Surrogate-model predictions

At the ML-HSE level, Cu on Al's site next to Mg on Al's site in α-Al2O3 (R-3c) shows a binding energy (positive if they attract) (Cu_Al(-2) + Mg_Al(-1) → Cu_Al–Mg_Al(-3)) of -0.82 eV.
According to ML-predicted HSE, the Sn$_\text{La}$–B$_\text{La}$ center in rhombohedral perovskite LaAlO$_{3}$ has a binding energy (positive if they attract) (B_La(+1) + Sn_La(+1) → B_La–Sn_La(+2)) of 0.47 eV.
According to ML-HSE, the P$_\text{Sc}$–C$_\text{Sc}$ center in cubic Sc$_{2}$O$_{3}$ has a binding energy (positive if they attract) (between neutral defects) of 2.49 eV.
At the ML-HSE level, the N$_\text{O}$–Cd$_\text{Sn}$ center in rutile SnO$_{2}$ shows a binding energy (positive if they attract) (Cd_Sn(0) + N_O(+4) → Cd_Sn–N_O(+4)) of 3.55 eV.
According to ML-estimated HSE, the B$_\text{Ga}$–B$_\text{Ga}$ center in wurtzite GaN (P6$_{3}$mc) has a binding energy (positive if they attract) (B_Ga(0) + B_Ga(0) → B_Ga–B_Ga(0)) of -0.05 eV.
According to estimated HSE, the Va$_\text{C}$–In$_\text{C}$ center in 4H-SiC (P6$_{3}$mc) has a binding energy (positive if they attract) (between neutral defects) of 2.89 eV.
According to estimated HSE, the Te$_\text{O}$–Sc$_\text{Zr}$ center in monoclinic ZrO$_{2}$ (P2$_{1}$/c) has a binding energy (positive if they attract) (Sc_Zr(-1) + Te_O(0) → Sc_Zr–Te_O(-1)) of 0.43 eV.
At the estimated HSE level, the Mn$_\text{In}$–Cu$_\text{In}$ center in bixbyite In$_{2}$O$_{3}$ shows a binding energy (positive if they attract) (Cu_In(-1) + Mn_In(+1) → Cu_In–Mn_In(0)) of 0.83 eV.
At the estimated HSE level, N on Si's site next to interstitial Si in diamond cubic Si (Fd-3m) shows a binding energy (positive if they attract) (N_Si(0) + Si_i(+1) → N_Si–Si_i(+1)) of 3.59 eV.
At the surrogate HSE level, the Li$_\text{i}$–F$_\text{i}$ center in diamond-cubic Ge (Fd$\bar{3}$m) shows a binding energy (positive if they attract) (between neutral defects) of 1.3 eV.
According to ML-estimated HSE, the Li$_\text{i}$–Li$_\text{i}$ center in m-HfO$_{2}$ has a binding energy (positive if they attract) (Fermi level at the conduction band's bottom) of 0.21 eV.
At the surrogate HSE level, the Zr$_\text{Hf}$–P$_\text{O}$ center in ordered Hf$_{0.5}$Zr$_{0.5}$O$_{2}$ (Pc) (chemically ordered alloy) shows a binding energy (positive if they attract) (between neutral defects) of 0.26 eV.
According to ML-estimated HSE, the Na$_\text{i}$–Pd$_\text{Ge}$ center in zinc-blende Si$_{0.5}$Ge$_{0.5}$ (chemically ordered alloy) has a binding energy (positive if they attract) (Pd_Ge(-2) + Na_i(+1) → Pd_Ge–Na_i(-1)) of 0.88 eV.
At the ML-HSE level, the La$_\text{Ti}$–Cu$_\text{Ti}$ center in anatase TiO$_{2}$ (I4$_{1}$/amd) shows a binding energy (positive if they attract) (between neutral defects) of 0.91 eV.
According to ML-estimated HSE, the F$_\text{i}$–Ti$_\text{Mo}$ center in molybdenite (MoS$_{2}$) (P6$_{3}$/mmc) has a binding energy (positive if they attract) (between neutral defects) of 0.4 eV.
According to ML-estimated HSE, the Mo$_\text{Si}$–Al$_\text{Si}$ center in sinoite (Si$_{2}$N$_{2}$O) has a binding energy (positive if they attract) (Al_Si(-1) + Mo_Si(-1) → Al_Si–Mo_Si(-2)) of -0.57 eV.
According to ML-HSE, the Cu$_\text{i}$–As$_\text{C}$ center in cubic diamond (C) has a binding energy (positive if they attract) (As_C(+1) + Cu_i(+1) → As_C–Cu_i(+2)) of -1.3 eV.